Approximate values from a learned model for possibly hypothetical materials

Crystal & Functional & Junction contact potential [eV] \\
\hline
RuB2(100) [Pmmn]/LaMg2(110) [Fd-3m] interface & ML-r²SCAN+rVV10 & 1.93 \\
Pbcn Mo2C(010) on P4/mmm CoPt(101) & ML-r²SCAN+rVV10 & -0.70 \\
LaS(100) [Fm-3m]/CrB(010) [Cmcm] interface, fit 3 & ML-r²SCAN+rVV10 & -2.41 \\
Na(100) [Im-3m]/LaPd3(100) [Pm-3m] interface & ML-r²SCAN+rVV10 & -2.23 \\